Q: What does ML-r2SCAN+rVV10 shifted to the HSE06 gap give for C4H14Cl2N2O [C2/c, No. 15]?
A: The birefringence at 589 nm is 0.029.

Q: What does ML-r2SCAN+SOC give for B32H32N2O4Cd [C2, No. 5]?
A: The valence spin splitting is 0.03 meV.

Task: estimate the ML-r2SCAN and r2SCAN+rVV10 result for Sn3Fe5In4Te20 [P1, No. 1].
Answer: birefringence 0.304

Task: estimate the ML-r2SCAN+rVV10 shifted to the HSE06 gap result for ThLiCsSe3 [Cmcm, No. 63].
Answer: predicted onset above band gap 0.245 eV

Task: estimate the ML-r2SCAN+U+rVV10 result for MnTl3Rb3Cl8 [R-3m, No. 166].
Answer: distance to the next conduction band of its spin 0.20 eV

Task: estimate the ML-r2SCAN+U and HSE06 result for GaInF6 [R-3].
Answer: electronic polarisability 7.0 Å³ per formula unit

Task: estimate the ML-r2SCAN+rVV10 result for BiGeCuO6 [P21/m, No. 11].
Answer: lead of parallel spins over the best other order -21 meV per magnetic atom

Q: What does ML-r2SCAN give for Ru10Ga9Zn9Y4 [R-3m, No. 166]?
A: The volume is 16.0 Å³/atom.

Q: What does ML-r2SCAN+U give for Co2BaGeO6 [I4/mmm, No. 139]?
A: The zero point energy is 71.2 meV/atom.

Q: What does ML-r2SCAN give for SnNb5 [Cm, No. 8]?
A: The states at Fermi level is 0.83 per eV per atom.

Q: What does ML-r2SCAN give for Ba2P [Pnma, No. 62]?
A: The permittivity at 633 nm (ε2) is 4.4.

Q: What does ML-r2SCAN give for MoW4Sb4 [I4/m, No. 87]?
A: The elastic constant (C12) is 80 GPa.

Q: What does ML-r2SCAN give for Pd6Cu2Fe3Hf [P-3m1, No. 164]?
A: The reflectance (550 nm) is 57.2 %.

Task: estimate the ML-r2SCAN result for OsReHf4C4 [P4/nmm, No. 129].
Answer: interband ε2 (3 eV) 13.4

Task: estimate the ML-HSE06 result for K2CaTe2O6 [Cm, No. 8].
Answer: birefringence 0.149

Q: What does ML-r2SCAN give for Ga2Co5GeB2 [P4/mbm, No. 127]?
A: The states at the Fermi level is 0.278 per eV per atom.